ML-r²SCAN+rVV10 gives Tl2YScSe4 (R-3m) a formation energy per atom of -1.5 eV/atom.

ML-DFT-r2SCAN predicts that Ba₄Mn₄VAg₃Mo (P4/mmm) has a formation energy per atom of 0.1 eV/atom.

ML-DFT-r2SCAN gives Cr9Ga4Pd2 (P63mc) a formation energy per atom of 0.0 eV/atom.

ML-r²SCAN+rVV10 predicts that Dy10Se11S3 (Cmmm) has a formation energy per atom of -2.2 eV/atom.

ML-DFT-r2SCAN gives Ba₂Ga₄Cu₅Ir₃Pt₄ (P4/nmm) a formation energy per atom of -0.5 eV/atom.

ML-DFT-r2SCAN predicts that Ba₁₁Hf₇MgAg₃O₂₈ (Pmmm) has a formation energy per atom of -3.1 eV/atom.

ML-DFT-r2SCAN predicts that YTaSn₃ (P6₃/mmc) has a formation energy per atom of -0.3 eV/atom.

ML-r²SCAN+rVV10 predicts that Rb2CuScCl6 (Fm-3m) has a formation energy per atom of -2.1 eV/atom.

ML-r²SCAN+rVV10 predicts that MoHS (I4/mmm) has a formation energy per atom of -0.4 eV/atom.

ML-DFT-r2SCAN gives Ru₃₄AlO₂ (P3m1) a formation energy per atom of -0.1 eV/atom.

ML-DFT-r2SCAN predicts that Ga₂NbO₅ (Pnnm) has a formation energy per atom of -2.3 eV/atom.

ML-DFT-r2SCAN predicts that UNbO₄ (C2/m) has a formation energy per atom of -3.2 eV/atom.

ML-r²SCAN+U gives Li₆VF₁₂ (R-3) a formation energy per atom of -2.9 eV/atom.

ML-DFT-r2SCAN gives Ca₆Mg₃Sn₁₀Ge₆Au₂ (P6₃22) a formation energy per atom of -0.4 eV/atom.

ML-r²SCAN+rVV10 predicts that SrSi₅ (Pmma) has a formation energy per atom of -0.2 eV/atom.

ML-DFT-r2SCAN gives Ti₂ZrO₆ (P-31m) a formation energy per atom of -3.4 eV/atom.

ML-r²SCAN+rVV10 gives C₄H₆O₂S₂ (P-1) a formation energy per atom of -0.3 eV/atom.

ML-DFT-r2SCAN gives Y2Pd3Al5 (Ibam) a formation energy per atom of -0.8 eV/atom.

ML-DFT-r2SCAN predicts that Nb₈Si₁₁As₅ (Amm2) has a formation energy per atom of -0.5 eV/atom.

ML-r²SCAN+rVV10 predicts that Rb₂AgAsI₆ (Fm-3m) has a formation energy per atom of -0.8 eV/atom.

ML-r²SCAN+rVV10 predicts that AuGa₂Te₄ (P-42m) has a formation energy per atom of -0.2 eV/atom.

ML-DFT-r2SCAN predicts that La₅In₉Sb₂Pd (P3m1) has a formation energy per atom of -0.8 eV/atom.

ML-DFT-r2SCAN predicts that Li₂IrIn (F-43m) has a formation energy per atom of -0.3 eV/atom.

ML-DFT-r2SCAN gives Sc2Ni3Cu4 (Fmmm) a formation energy per atom of -0.3 eV/atom.